compound, space group, system, functional, remark, result
Pb(001) on top of MgTiO3(0001), -, -, ML-r2SCAN+rVV10 with HSE06 band edges, -, n-type Schottky barrier 1.99 eV
Gd2GaCuS5, P1, -, ML-r²SCAN, -, "κL (avg., isotopically pure, 300 K, r2SCAN-BTE) 1.64 W/m·K"
(101) orthorhombic CaMn2Al8Zn13Rh6 surface, Pmma, -, ML-r²SCAN, -, WF 4.06 eV
C12H32N2O9, C2, (201) surface, ML-r2SCAN+rVV10, -, valence band maximum below the vacuum level 5.56 eV
amorphous Zn0.68Ga0.32O1.16, -, -, ML-r²SCAN, a learned potential made the glass, static k value 12.0
trigonal ZnCd3Ag4P4S16, P3, 300 K, ML-r²SCAN, -, lattice thermal conductivity κl in the absence of isotopic disorder 0.63 W/m·K
tetragonal BaLa2ZnO5, I4/mcm, Fe atom occupying an O lattice site, ML-r2SCAN with HSE06 band edges, further charges may be stable, (0/+1) defect level above the top of the valence band 2.70 eV
amorphous Se0.62Ag0.14Ge0.12Te0.12, -, -, ML-r2SCAN+rVV10, a learned potential made the glass, energy of formation ΔEf -0.03 eV per atom
monoclinic AgPSe4, C2/m, -, ML-r2SCAN+rVV10, without LO-TO splitting, highest phonon wavenumber at q = 0 (without LO–TO splitting) 443 1/cm
hexagonal ScMgSbTe, P6_3mc, "neutral Sb vacancy, Sb-rich chemical potentials", ML-r²SCAN, -, defect formation energy 2.99 eV
1L-MoS2–amorphous TiO1.22N0.52 interface, -, -, ML-r2SCAN with hybrid band edges, a learned potential made the glass; this method failed a lab check, conduction-edge offset (Ti1O1.22N0.52 relative to MoS2) 0.32 eV
bilayer NbIrTe4, -, -, ML-r2SCAN+rVV10, this method failed a lab check, ideal work of separation 0.364 J/m2
hexagonal Zr, P6_3/mmc, single ruthenium impurity atom, ML-r²SCAN, -, enthalpy of dissolution of the solute from its elemental form 0.43 eV
tetragonal MgBeSi2P4, I-4, Rh atom occupying a Si lattice site, "an ML model of the study of a defect (r2SCAN, against HSE06's band edges)", further charges may be stable, "defect formation energy E_f (EF at midgap, most favorable chemical potentials) 2.68 eV"
(-211) triclinic Pd13Mn2 surface, P-1, -, ML-r²SCAN, -, surface energy per unit area 1.55 J/m2
monoclinic NiFe2F8, C2, -, ML-r2SCAN+U, -, effective mass of a hole (m*h) 11.4 m₀
"PdCu/Si(110) contact, with interfacial Sb", -, -, ML-r2SCAN with HSE06 band edges, this method failed a lab check, n-type Schottky barrier 0.45 eV
Zn(0001) on top of O-terminated PtCoO2(01−11), -, -, ML-r2SCAN+rVV10, this method failed a lab check, work of separation W_sep 1.78 J/m2
(101) orthorhombic GeFeP surface, Pnma, -, ML-r²SCAN, -, WF 4.83 eV
Lu4Ti5Si4Pb4O27, P21/m, "(100) surface, from the bulk band edges", ML-HSE, -, valence band maximum below the vacuum level 4.78 eV
a-In0.71Si0.2W0.09O1.735, -, -, ML-r2SCAN+rVV10, a learned potential made the glass, mass density 6.07 g/cm^3
triclinic SrSb2F12, P-1, O atom occupying a Sb lattice site, ML-DD-RSH-CAM, further charges may be stable, acceptor ionization energy (-1/0) 6.08 eV
VIr3(100) on top of CaWO4(001), -, -, ML-r2SCAN+rVV10 with HSE06 band edges, this method failed a lab check, n-type Schottky barrier 1.32 eV
cubic FrLiMoO4, F-43m, -, ML-r2SCAN+U and HSE06, -, total (electronic + ionic) dielectric constant 5.73